A fitted model's guesses.

an ML model of a learned potential gives non-crystalline Mg-Y-Si-O (cation ratio Mg:Y:Si = 45:41:14) a density of 4.03 g/cm³.
ML-r²SCAN predicts that Ba9Sr3Ni3Ag2Ru (space group C2/m) has a plasma frequency of 1.60 eV.